Estimated by a model fitted to DFT

ML-predicted r²SCAN+rVV10 predicts that WN(10-12) on LaMg2(100) has an interfacial work of separation of 3.21 J m⁻².